Machine-learning estimates, not calculations

At the ML-predicted r2SCAN+rVV10 level, tetragonal Pd4Se(110) grown on tetragonal CuAu(101) shows a work of separation of 2.93 J/m².
At the ML-predicted r2SCAN+rVV10 level, trigonal magnesium antimonide (0001) grown on rhombohedral cadmium chloride (0001) shows a work of separation of 0.28 J/m².
At the ML-predicted r2SCAN+rVV10 level, rhombohedral PtTe(0001) grown on orthorhombic BaCu2S2(101) (remark: this method failed a lab check: work of separation) shows a work of separation of 0.64 J/m².
According to ML-predicted r2SCAN+rVV10, the yttrium disilicate (110)–strontium(001) interface (remark: this method failed a lab check: a work of adhesion's change between two substrates) has a work of separation of 0.82 J/m².